Provenance: each value below was estimated by a machine-learned model emulating the named method, and none was calculated or measured. Some random noise has been added.

The ML-predicted HSE06 trap binding energy (last interstitial only, all species neutral, positive if trapped) for the ruthenium interstitial bound to the dopant-decorated vacancy Sn2V in silicon is 2.7 eV.
For the Ni (111)/Al$_2$O$_3$ (100) (β-gallia structure) stack with 6.1e14 atoms/cm² of chlorine between the layers (remark: this method failed a lab check: a work of adhesion's change between two substrates), the relaxed work of separation (cost per unit area of detaching the film, with the impurity on the more favourable face) at the ML-predicted r2SCAN+rVV10 level of theory is 0.4 J/m^2.
Here the pair binding energy (neutral pair from neutral constituents, isolated defects minus complex) for the copper–chlorine complex ($\mathrm{Cu_{i}}$–$\mathrm{Cl_{i}}$) in CuAu-type In$_{0.5}$Ga$_{0.5}$As (ordered alloy structure) is given by ML-predicted HSE06 as about -0.2 eV.
Property: segregation energy (best interface site versus semiconductor bulk, negative values favour pile-up); system: the TiRh$_3$/SiGe (110) heterointerface hosting a single niobium interstitial (remark: an idealized interface); ML-predicted r²SCAN value: -1.7 eV.
In this work, the solute segregation energy (energy with the dopant at its preferred interface site less that with it in the semiconductor) for indium substituting for Si at the interface between Zr$_5$Ge$_3$ and Si (001) (remark: an idealized interface) at the ML-predicted r²SCAN level is about -2.61 eV.
With ML-predicted HSE06, the pair binding energy (energy of the isolated neutral defects minus that of the neutral pair) for ML MoTe$_2$ containing an adsorbed palladium atom and phosphorus on the Mo sublattice as nearest neighbours is about 3.6 eV.
Result for the Cd–Zr complex (Cd_Si–Zr_i) in diamond cubic Si (Fd-3m), ML-predicted HSE06 level, binding energy of the complex (neutral pair from neutral constituents, positive = bound): 2.2 eV.
Note on Pd on Ti's site next to interstitial Li in rutile TiO2 (P42/mnm): binding energy for neutral defects (positive means attraction) with ML-predicted HSE06 is about 2.9 eV.
ML-predicted HSE06 puts the association energy for neutral pair from neutral constituents (positive if bound) for a vacancy of O next to interstitial S in alpha-SnO (P4/nmm) at 2.4 eV.
Within the ML-predicted r²SCAN approximation, the dopant segregation energy for gallium occupying one Si site sitting between the ScSi film and the SiGe (001) surface (remark: an idealized interface) takes the value -0.7 eV.
ML-predicted r²SCAN predicts the interfacial work of separation for the Pt (001)/NaTaO$_3$ (120) (orthorhombic perovskite structure) stack with 8.9 atoms/nm² of oxygen between the layers (remark: not checked against measurements) to be 0.36 J/m^2.
For the first-neighbour pair formed by tantalum occupying one Te site and one iron atom adsorbed on the sheet in ML MoTe$_2$, the complex binding energy (sum of the two neutral formation energies minus that of the neutral pair) expected from ML-predicted HSE06 is 1.7 eV.
Using ML-predicted r2SCAN+rVV10, we find that the relaxed separation work for the Fe (110)/TiN (001) (rock salt structure) interface after the addition of 1/3 ML of sulfur (remark: this method has passed no lab check, and failed one on pairs that react) is about 1.08 J/m^2.
Question: For the (As_{Zr}–Fe_{i}) defect complex in baddeleyite (ZrO2), what is the binding energy (positive if they attract) (between neutral defects) in ML-predicted HSE06? Answer: 2.75 eV.
For the niobium interstitial trapped by a monovacancy with one Te substituted in its first shell in diamond cubic Si (Fd-3m), we find the ML-predicted HSE06 capture energy (drop in energy on adding one neutral interstitial to the neutral cluster) to be 2.5 eV.
In ML-predicted r²SCAN, the relaxed film-substrate work of separation associated with the Cu (111)-on-Ti-terminated TiB$_2$ (0001) (aluminium diboride structure) interface carrying 7.0e14 atoms/cm² of chlorine (remark: not checked against measurements) is 0.0 J/m^2.
Density functional theory with ML-predicted r²SCAN puts the energy of segregation (dopant at the optimal interface site minus dopant in the semiconductor) for an extra hydrogen atom between lattice sites at the junction of a-ScTaO$_4$ and Si (001) (remark: an idealized interface; a learned potential made the glass) at -0.6 eV.
Modelling a defect pair of a substitutional La impurity at the Ga site and a Ni interstitial defect in cubic gallium arsenide with ML-predicted HSE06, one finds that the pairing energy (energy cost of separating the pair) for neutral pair from neutral constituents is 0.8 eV.
